| compound | symmetry | functional | band gap pressure coefficient [meV/GPa] |
|---|---|---|---|
| Cr2CaS4 | Fd-3m | ML-DFT (r2SCAN) | 4 |